Machine-learning estimates, not calculations

ML-predicted r2SCAN+rVV10 gives Cd (0001)/Zr-ended SrZrO3 (101) (remark: this method failed a lab check: a work of adhesion's change between two substrates) a work of separation of 0.6 J/m². ML-predicted r2SCAN+rVV10 gives a tetragonal Fe2B (101)/D0a TaNi3 (100) junction a work of separation of 4.3 J/m². ML-predicted r2SCAN+rVV10 gives Pm-3m Ca3BiN(110) on F-43m BAs(110) a work of separation of 1 J/m². ML-predicted r2SCAN+rVV10 gives a cubic HfB12 (111)/hexagonal Mg (0001) junction a work of separation of 4.1 J/m².